A fitted model's guesses

Compound & Space group & System & Functional & Result \\
\hline
(103) KBa$_{2}$Ga$_{2}$F$_{11}$ surface & I4/mmm & from the bulk band edges & ML-hybrid DFT (HSE06) & valence band maximum below the vacuum level 10.1 eV \\
MgPt2P & Pnma & - & ML-DFT (r2SCAN) & plasma energy 3.0 eV \\
Ga$_{3}$Si$_{10}$Ge$_{3}$ & I2$_{1}$2$_{1}$2$_{1}$ & - & ML-DFT (r2SCAN) & direction-averaged coefficient of linear thermal expansion (CLTE) at room temperature 5 ×10⁻⁶ K⁻¹ \\
rhombohedral RhF$_{3}$(0001) deposited on rhombohedral Al$_{2}$O$_{3}$(0001), coincidence cell 2 & - & - & ML-r2SCAN+rVV10 with HSE06 band edges & valence band step from Al$_{2}$O$_{3}$ to RhF$_{3}$ 0.0 eV \\